Hf2IrPt (Cmcm) by ML-r2SCAN → absorption cross section per unit volume of a small sphere in water from 400 to 700 nm 14 μm²/μm³
LaMnCoGe2 (I-4m2) by ML-r2SCAN → absorption cross section per unit volume of a small sphere in water from 400 to 700 nm 14 μm²/μm³
Pb3Ge2Pd (P4/mmm) by ML-r2SCAN → absorption cross section per unit volume of a small sphere in water from 400 to 700 nm 10 μm²/μm³
TiSi5 (P-6m2) by ML-r2SCAN → absorption cross section per unit volume of a small sphere in water from 400 to 700 nm 8.8 μm²/μm³
Co2HfIn (Fm-3m) by ML-r2SCAN → absorption cross section per unit volume of a small sphere in water from 400 to 700 nm 11 μm²/μm³
NbMnIn (I4mm) by ML-r2SCAN → absorption cross section per unit volume of a small sphere in water from 400 to 700 nm 10 μm²/μm³
Pd3Cu2Ag3 (Immm) by ML-r2SCAN → absorption cross section per unit volume of a small sphere in water from 400 to 700 nm 22 μm²/μm³
Li3IrPd (I-4) by ML-r2SCAN → absorption cross section per unit volume of a small sphere in water from 400 to 700 nm 19 μm²/μm³
Ca2Ir3PdGa4 (P-4m2) by ML-r2SCAN → absorption cross section per unit volume of a small sphere in water from 400 to 700 nm 18 μm²/μm³
LaPd6Ga6 (Ibam) by ML-r2SCAN → absorption cross section per unit volume of a small sphere in water from 400 to 700 nm 19 μm²/μm³
Sn5TeAs5 (C2/m) by ML-r²SCAN+rVV10 → absorption cross section per unit volume of a small sphere in water from 400 to 700 nm 7.8 μm²/μm³
Sc6V2Te3Se (C2/m) by ML-r2SCAN → absorption cross section per unit volume of a small sphere in water from 400 to 700 nm 14 μm²/μm³
Cr4Ir2AgAu (R-3m) by ML-r2SCAN → absorption cross section per unit volume of a small sphere in water from 400 to 700 nm 12 μm²/μm³
Gd3TaMn2Fe9 (Amm2) by ML-r2SCAN → absorption cross section per unit volume of a small sphere in water from 400 to 700 nm 13 μm²/μm³
In8CuO8 (Fm-3m) by ML-r2SCAN → absorption cross section per unit volume of a small sphere in water from 400 to 700 nm 8.2 μm²/μm³
Nb2RhO6 (C2/m) by ML-r²SCAN+rVV10 → absorption cross section per unit volume of a small sphere in water from 400 to 700 nm 7.3 μm²/μm³